Learned estimates of DFT results for real and hypothetical materials (not first-principles results).

Within ML-r2SCAN+rVV10 with HSE06 band edges, Ir(111)/trigonal boria-structured B$_{2}$O$_{3}$(01$\bar{1}$1) is found to have an electron barrier of 4.02 eV.
Within ML-r2SCAN on a learned potential's paths, C migration by the interstitial mechanism in Co3SnC (Pm-3m) (path: the easiest) is found to have a migration barrier of 1.19 eV.